Machine-learning estimates, not calculations

Task: estimate the surrogate r²SCAN+rVV10 result for Cmm2 V2MoO8(010) on R-3m RbTmS2(10-14).
Answer: work of separation 0.92 J/m²

Task: estimate the surrogate r²SCAN+rVV10 result for a hexagonal Nb₄AlC₃(0001)/orthorhombic HfGeTe₄(010) stack (remark: this method failed a lab check: work of separation).
Answer: work of separation 2.1 J/m²

Q: What does surrogate r²SCAN+rVV10 give for Pm-3m LaPb3(111) on Pm-3n Nb3Ge(111)?
A: The work of separation is 2.34 J/m².

Q: What does surrogate r²SCAN+rVV10 give for a rhombohedral Ni₃C(101̄4)/bcc Nb(110) stack?
A: The work of separation is 4.9 J/m².

Task: estimate the surrogate r²SCAN+rVV10 result for a tetragonal FePt(001)/monoclinic ZnV₂O₆(201) stack (remark: this method failed a lab check: work of separation).
Answer: work of separation 2.44 J/m²

Q: What does surrogate r²SCAN+rVV10 give for a tetragonal HfSiS(001)/hexagonal MnSb(101̄0) stack?
A: The work of separation is 0.32 J/m².

Task: estimate the surrogate r²SCAN+rVV10 result for a rutile IrO₂(100)/cubic CdSe(110) stack (remark: this method failed a lab check: work of separation).
Answer: work of separation 1.22 J/m²

Task: estimate the surrogate r²SCAN+rVV10 result for a rhombohedral Sb(011̄5)/orthorhombic MoP₂(021) stack.
Answer: work of separation 1.47 J/m²

Task: estimate the surrogate r²SCAN+rVV10 result for a tetragonal Ti₂N(111)/bcc Li(110) stack.
Answer: work of separation 1.89 J/m²

Q: What does surrogate r²SCAN+rVV10 give for a hexagonal ZrNi₃(101̄0)/tetragonal ZnGeAs₂(110) stack (remark: this method failed a lab check: work of separation)?
A: The work of separation is 2.74 J/m².

Q: What does surrogate r²SCAN+rVV10 give for a cubic AlAs(100)/defect chalcopyrite ZnAl₂Se₄(100) stack?
A: The work of separation is 1.16 J/m².

Q: What does surrogate r²SCAN+rVV10 give for a tetragonal TiAl₃(112)/hexagonal GaN(112̄0) stack (remark: this method failed a lab check: work of separation)?
A: The work of separation is 2.65 J/m².

Q: What does surrogate r²SCAN+rVV10 give for a cubic BaNbO₃(100)/cubic YMg(110) stack?
A: The work of separation is 1.81 J/m².

Q: What does surrogate r²SCAN+rVV10 give for P63/mmc Ru(0001) on Pm-3m HoTl(110)?
A: The work of separation is 3.42 J/m².

Q: What does surrogate r²SCAN+rVV10 give for Fm-3m DyH2(110) on Fm-3m K2O(110) (remark: this method failed a lab check: work of separation)?
A: The work of separation is 1.01 J/m².

Q: What does surrogate r²SCAN+rVV10 give for an orthorhombic Pd₂B(101)/tetragonal TaP(101) stack?
A: The work of separation is 2.87 J/m².